# Values estimated by a neural network for materials that may not exist (not calculations)

ZrNiAl-type SnPtLa was studied in ML-PBEsol + SOC, where its resistivity ρ at 300 K equals 48 uOhm cm.
AlGa12Y4 (No. 229) was studied in ML-DFT-r2SCAN, where its predicted band gap equals 0.00 eV.
Within ML-DFT-PBEsol, Ti6ScB4Cl5 (No. 160) is found to have a bulk elastic modulus of 56 GPa.
Within ML-HSE06 + SOC, Ga0.8125In0.1875P/Hg0.5Zn0.5S0.9375Se0.0625, coherently strained to (001)-oriented GaAs (remark: this method failed a lab check) is found to have a ΔE_c (Hg0.5Zn0.5S0.9375Se0.0625 relative to In0.1875Ga0.8125P) of -0.96 eV.
CaEuBiFeO6 (Pc) was studied in ML-r²SCAN+U (remark: without LO-TO splitting), where its top zone-centre optical mode equals 586 cm-1.
an InGaAs2 channel with an a-Al0.7Ta0.3O1.8 dielectric was studied in ML-r²SCAN with hybrid band edges (remark: a learned potential made the glass; this method failed a lab check), where its electron barrier height equals 2.81 eV.
Within ML-DFT-r2SCAN, AlGaSb2(001) covered by Hf2Au is found to have an interfacial energy per unit area (γ_int) of 0.58 J/m².
O vacancy in NaCoGeO4 (P21/m) (in the growth that favours it most) was studied in ML-r²SCAN with HSE06 band edges (remark: further charges may be stable), where its midgap formation energy equals 1.69 eV.